Approximate values from a learned model (not first-principles results)

Calculations on a Sr dopant on an Ag site in tetragonal AgMg2InSe4 (space group I-42m, #121) (growth conditions giving the lowest defect formation energy) with ML-r2SCAN+rVV10 with HSE06 band edges (remark: further charges may be stable) yield a defect formation enthalpy with the Fermi energy at midgap of 1.3 eV.

With ML-r2SCAN+rVV10, we obtain for dilute N on a lattice site in hexagonal C (space group P63/mmc, #194) a heat of solution with respect to the pure elemental solute of 1.0 eV.

With ML-r2SCAN, we obtain for triclinic Al3SiBiB4O14 (space group P-1, #2) an isotopically pure average lattice thermal conductivity at room temperature (r2SCAN, BTE) of 10 W/(m K).

With ML-HSE06 on a learned potential's paths, we obtain for Mg vacancy diffusion in orthorhombic Mg3Br2O8 (space group Cmce, #64) (ion charge: 2, path: the easiest) an Em of 1.2 eV.

Calculations on O vacancy diffusion in orthorhombic Hf3TiO2N4 (space group Ibca, #73) (ion charge: -2, path: the easiest) with ML-r2SCAN on a learned potential's paths yield an Em of 1.5 eV.

Calculations on monoclinic NiAu2(NH3)2(CN)4 (space group C2/c, #15) with ML-r2SCAN+rVV10 (remark: without LO-TO splitting) yield a highest phonon wavenumber at q = 0 (without LO–TO splitting) of 3493 cm⁻¹.

With ML-HSE06, we obtain for trigonal KLa2SbS2 (space group P-3m1, #164) a predicted VBM–CBM gap of 0.9 eV.

With ML-r2SCAN, we obtain for rhombohedral KCsGa2H8 (space group R-3m, #166) a ΔHf of -0.2 eV/atom.

With ML-r2SCAN+U, we obtain for LaSrO3 (space group Pnma) a valence-band hole effective mass of 4 m_e.

With ML-r2SCAN, we obtain for the Fe–Ta antisite pair in tetragonal Ta2Fe (space group I4/mcm, #140) (charge: 0) a total energy change on exchanging the positions of two nearby atoms of 1.8 eV.

Calculations on a neutral missing O atom in rhombohedral Cs4Tl6Cu2Pb3O10 (space group R3m, #160) (O-rich) with ML-r2SCAN yield an E_f of 2.7 eV.

Calculations on the orthorhombic Hf2GeO3N2(110) surface (space group Cmc21, #36) with ML-r2SCAN yield a surface energy of 1.2 J m⁻².